Estimates, from a fitted model

Columns: ML-estimated fundamental band gap [eV]; ML-estimated Debye temperature [K]; ML-estimated nanoindentation hardness [HV]
Na0.3Li0.7F, 11.99 602 92
Cs2Rb2SnS4 (P42/mcm, #132), 3.03 145 98
BaTe4H6O16 (P-1, #2), 3.67 319 318
SrLu1.75Dy0.25O4, 5.36 384 798
CeEuCuTe3, 1.25 177 170
Fe0.7Ge0.3Br2, 3.35 151 101
ZnS0.98F0.02, 3.61 337 208
Er3AlS6, 2.98 294 435